ML-r²SCAN+rVV10 predicts that K1 Sb1 (P21/c, #14) has a bulk modulus B of 17 GPa.
ML-r²SCAN+rVV10 gives As1 Sr1 (R3m, #160) (for T = 300 K) a κ-weighted median phonon speed of 2.15 km/s.